Rough figures, taken from calculations and perturbed at random

compound  case  functional  remark  binding energy for V_Hf (q = 0) + H_i (q = +1) → (V_Hf-H_i) (q = +1) (positive if bound) [eV]
monoclinic hafnium dioxide  defect pair of a hydrogen interstitial defect and a hafnium-site vacancy (H_i–V_Hf)  approximate HSE06  the host may rearrange around v_Hf–H_i(+1); the host may rearrange around v_Hf(0)  0.4